Neural-network predictions for possibly hypothetical materials (not first-principles results)

1. ordered Cd₀.₅Zn₀.₅Se (Cm), point defect Gd_{Zn}: ML-HSE06 (remark: further charges may be stable; 4f levels left out) (0/+) CTL above the VBM 1.8 eV
2. Rh₃Al–a-SiO₂ interface: ML-r2SCAN (remark: a learned potential made the glass; this method failed a lab check) Φ_m,eff 4.6 eV
3. ScMoMn4 (F-43m), (111) surface: ML-RPBE E_ads(H) from RPBE -0.8 eV
4. GaAsP (P fraction 0.4375)/InGaAs (In fraction 0.0625) on a (001) GaAs substrate: ML-HSE06 with spin–orbit coupling (remark: this method failed a lab check) conduction band step from GaAs₀.₅₆₂₅P₀.₄₃₇₅ to In₀.₀₆₂₅Ga₀.₉₃₇₅As -0.3 eV
5. Ge1 S1 Se1 (Cmmm), point defect B_{Ge}, in the growth that favours it most: ML-r2SCAN+rVV10 with HSE06 band edges (remark: further charges may be stable) formation energy ΔE_f with the Fermi level at the center of the bandgap 0.8 eV
6. La9 Mg1 S4 Se4 (P1): ML-r2SCAN+rVV10 estimated E_g 0.0 eV
7. sodium scandium tin oxide Na₃ScSn₂O₉ (P3̄m1): ML-r2SCAN bulk modulus B 127 GPa
8. W2Rh5ZnB2 (P4/mbm): ML-r2SCAN bare plasma frequency ω_pl 3.7 eV
9. ordered Zr₀.₅Ti₀.₅O₂ (P2/c), point defect F_{O}, in the growth that favours it most: ML-r2SCAN with HSE06 band edges (remark: further charges may be stable) formation energy ΔE_f with the Fermi level at the center of the bandgap -1.2 eV
10. strontium vanadium molybdenum oxide Sr₂VMoO₆ (P4/mmm), neutral point defect v_{O}, O-rich: ML-r2SCAN ΔE_f 4.8 eV
11. amorphous Si86Al14 oxynitride with 37% N: ML-r2SCAN+rVV10 (remark: a learned potential made the glass) per-atom formation energy -2.2 eV atom⁻¹
12. YBiO3 (Pnma), Cl on O's site: ML-r2SCAN with HSE06 band edges (remark: further charges may be stable) (-/0) CTL above the VBM 3.0 eV